# Learned estimates of DFT results for known or invented materials

formula; symmetry; system; theory; remark; result
Cr3Ga on GaAs(001); -; -; ML-r2SCAN with HSE06 band edges; this method failed a lab check; ΦBn 0.68 eV
InGaAs (In content 93.75%)/InAlAs (In content 75%) (substrate: ZnTe(110)); -; -; ML-HSE06 with spin–orbit coupling; this method failed a lab check; conduction band step from In0.9375Ga0.0625As to In0.75Al0.25As 0.26 eV
Ru7GeO16; Immm, No. 71; -; ML-HSE06; -; predicted VBM–CBM gap 0.86 eV
Sn2AsTe2; C2/m, No. 12; -; ML-G0W0 with spin-orbit coupling; -; predicted VBM–CBM gap 0.30 eV
Sr3MgTa2O9; P-3m1, No. 164; point defect W_Ta; ML-HSE06; further charges may be stable; (+1/0) level relative to the valence band maximum 3.73 eV
6H-SiC(000-1) with an α-FeSi2 overlayer; -; -; ML-r2SCAN with HSE06 band edges; this method failed a lab check; ΦBn 0.86 eV
Pd6AuZn; P4/mmm, No. 123; -; ML-r2SCAN; -; plasma frequency ωp 5.70 eV
Fm-3m MgSe(100) on P63/mmc WSe2(0001); -; -; ML-r2SCAN+rVV10; this method failed a lab check; work of separation W_sep 0.32 J/m2
ZnTe(001) with a LaPt2 overlayer; -; -; ML-r2SCAN; -; specific interfacial energy -0.03 J/m2
Cr2Ga3CoB3; C2/m, No. 12; -; ML-PBEsol; -; bulk resistivity at room temperature 48 uOhm cm
α-CaF2(111)/tetragonal YPO4(110) junction; -; -; ML-r2SCAN+rVV10; this method failed a lab check; work of separation W_sep 1.05 J/m2
Cs2TeSe2Br4; P31m; -; ML-r2SCAN+rVV10; -; predicted VBM–CBM gap 1.39 eV
Y2Pd4GeSi3(112) surface; P-4m2, No. 115; -; ML-RPBE; -; C adsorption energy (RPBE) 2.80 eV
HgMgTe (Hg content 6.25%)/ZnCdTe (Zn content 81.25%) (substrate: MgS0.0625Te0.9375(001)); -; -; ML-HSE06 with spin–orbit coupling; this method failed a lab check; valence band step from Zn0.8125Cd0.1875Te to Hg0.0625Mg0.9375Te -0.76 eV
Mg3Ti in contact with HfSiO4; -; -; ML-r2SCAN; "a learned potential made the glass; this method failed a lab check"; EWF 3.68 eV
amorphous As15Te64Se21; -; -; ML-r2SCAN+rVV10; a learned potential made the glass; energy of formation ΔEf 0.10 eV per atom
GaSb/AlGaSb (Al content 62.5%) (substrate: In0.0625Ga0.9375P(001)); -; -; ML-HSE06 with spin–orbit coupling; this method failed a lab check; conduction band step from GaSb to Al0.625Ga0.375Sb -0.22 eV
Mo2SiS6; Cmm2, No. 35; T/K = 300; ML-r2SCAN; -; kL (no isotope scattering) 35 W m⁻¹ K⁻¹
Zn(0001) on top of MoN(10−10); -; -; ML-r2SCAN+rVV10; this method failed a lab check; work of separation W_sep 1.21 J/m2
hexagonal GaN(11-20) on a trigonal La2O3(0001) substrate; -; -; ML-r2SCAN+rVV10 with HSE06 band edges; -; valence band step from La2O3 to GaN 1.15 eV
NaEr2TiAgS6; Pnma, No. 62; point defect Vac_Ag; ML-r2SCAN with HSE06 band edges; "further charges may be stable; 4f levels left out"; (0/-1) level relative to the valence band maximum 0.11 eV
In4CO4; Cmc21, No. 36; point defect C_O; ML-HSE06; further charges may be stable; (+1/0) level relative to the valence band maximum 1.18 eV
monoclinic InNbO4; -; point defect H_i; ML-r2SCAN with HSE06 band edges; further charges may be stable; (+1/0) level relative to the valence band maximum 4.18 eV
PdP2; Pa-3, No. 205; T/K = 300; ML-r2SCAN; -; kL (no isotope scattering) 50 W m⁻¹ K⁻¹
SrAlSi; P-6m2; (11-22) surface; ML-PBEsol; -; work function 3.55 eV
AgY5S8(011) surface; Pmma, No. 51; -; ML-r2SCAN; -; E_surf 0.63 J/m2
NaMnBr4; C2/c, No. 15; -; ML-r2SCAN+U+rVV10; -; effective mass of electrons 4.0 m0
Na2HfTeO6(110) surface; Pm, No. 6; -; ML-r2SCAN+rVV10; -; E_surf 1.52 J/m2
RaTa2O6; Pbam, No. 55; -; ML-r2SCAN; -; bulk modulus B0 135 GPa
Zr4N3; I4/mmm; (100) surface; ML-LDA; -; work function 3.00 eV
BaSn4Zr2Ti3O15; Pm; -; ML-HSE06; -; predicted VBM–CBM gap 2.75 eV
SeOF2; P21/c; -; ML-r2SCAN+rVV10; -; effective mass of electrons 2.19 m0